Values estimated by a neural network for possibly hypothetical materials

ZrW2 deposited on GaAs(001) | ML-r²SCAN | interface energy E_int: 0.2 J/m2
PtSi on c-BN(110) | ML-r²SCAN | interface energy E_int: 3.5 J/m2
HfGe2 deposited on InAs(110) | ML-r²SCAN | interface energy E_int: 0.4 J/m2
La3Sn7 deposited on AlN(0001) | ML-r²SCAN | interface energy E_int: 1.4 J/m2
TaV2 deposited on Ge(111) | ML-r²SCAN | interface energy E_int: 0.2 J/m2
PdCu on AlGaN2(0001) | ML-r²SCAN | interface energy E_int: 1.3 J/m2
HfW2 deposited on AlGaN2(000-1) | ML-r²SCAN | interface energy E_int: -0.4 J/m2
LaPb3 deposited on InGaP2(001) | ML-r²SCAN | interface energy E_int: -0.1 J/m2